Rough figures, taken from calculations and perturbed at random

{"formula": "bixbyite Y2O3", "case": "V_O-H_i pair", "xc": "approximate HSE06", "energy released by the reaction v_O(-1) + H_i(-1) → v_O–H_i(-2) [eV]": -0.34}
{"formula": "GaAs", "sg": "F-43m", "case": "Si substituting Ga and migrating via a Ga vacancy, q = -2, zinc-blende", "xc": "approximate r2SCAN", "diffusion barrier (in all three dimensions) [eV]": 2.4}
{"formula": "monoclinic HfO2", "case": "single O vacancy next to substitutional Ti on the Hf site", "xc": "approximate HSE06", "charge transition level (+2/+1) below the conduction band minimum [eV]": 2.55}
{"formula": "wurtzite GaN", "case": "Al on Ga's site next to Be on Ga's site", "xc": "approximate HSE06", "binding energy for all-neutral constituents [eV]": 0.04}
{"formula": "zinc-blende BAs", "case": "mobile interstitial O in charge state 0", "xc": "approximate r2SCAN", "rate-limiting migration barrier (in all three dimensions) [eV]": 2.65}
{"formula": "low quartz (SiO2)", "case": "carbon at a silicon site paired with a vacant oxygen site", "xc": "approximate HSE06", "transition level above valence band (-1/-2) [eV]": 7.35}
{"formula": "cubic diamond (C)", "case": "nearest-neighbor pair of a C atom at an interstitial site and Sn on the C site", "xc": "approximate HSE06", "remark": "Sn_C–C_i(+1) may not be converged", "binding energy of the complex formed via Sn_C(0) + C_i(+1) → Sn_C–C_i(+1) [eV]": 2.58}
{"formula": "beta-Ga2O3", "sg": "C2/m", "case": "Li substituting for Ga with a single Li interstitial as its nearest neighbour", "xc": "approximate HSE06", "binding energy (positive if they attract) (Li_Ga(-2) + Li_i(+1) → Li_Ga–Li_i(-1)) [eV]": 1.92}
{"formula": "3C-SiC", "case": "H_i-H_i complex", "xc": "approximate HSE06", "binding energy (positive if they attract) (Fermi level at the valence band's top) [eV]": -0.34}
{"formula": "c-Si", "case": "Se in place of one Si atom next to interstitial Cl", "xc": "approximate HSE06", "neutral complex dissociation energy [eV]": 1.42}
{"formula": "rock-salt MgO", "case": "single N atom replacing O in the first coordination shell of the Na_Mg substitutional defect", "xc": "approximate HSE06", "ε(0/-1) above the valence band maximum [eV]": 1.64}
{"formula": "monoclinic ZrO2", "case": "nearest-neighbor pair of a V_O vacancy and germanium in place of one zirconium atom", "xc": "approximate HSE06", "binding energy (attraction positive) for Ge_Zr(0) + v_O(+2) → Ge_Zr–v_O(+2) [eV]": 0.71}
{"formula": "quartz-type GeO2", "case": "Al at a site normally held by Ge and the H interstitial on neighbouring sites", "xc": "approximate HSE06", "remark": "the host may rearrange around Al_Ge–H_i(-2); at or just beyond a band edge in HSE06", "E_C − ε(0/-2) [eV]": -0.68}
{"formula": "sapphire (Al2O3)", "case": "Ca on Al's site next to a vacancy of Al", "xc": "approximate HSE06", "remark": "Ca_Al–v_Al(0) can rearrange into a lower defect; Ca_Al–v_Al can rearrange into a lower defect; v_Al can rearrange into a lower defect", "binding energy (positive if they attract) (between neutral defects) [eV]": 1.7}
{"formula": "HfZrO4", "sg": "Pc", "case": "N on the O sublattice as a nearest neighbour of Sr at a site normally held by Hf, an ordered alloy", "xc": "approximate HSE06", "remark": "the host may rearrange around N_O–Sr_Hf(+6); N_O–Sr_Hf(+6) may not be converged; the host may rearrange around N_O(+5); N_O(+5) may not be converged; the host may rearrange around Sr_Hf(+1)", "binding energy (positive if they attract) (N_O(+5) + Sr_Hf(+1) → N_O–Sr_Hf(+6)) [eV]": 1.04}
{"formula": "sphalerite-type CdTe", "case": "Cl-on-Te substitution adjacent to P occupying one Te site", "xc": "approximate HSE06", "remark": "the host may rearrange around Cl_Te–P_Te(+2)", "ε(+2/0) − E_V [eV]": -0.15}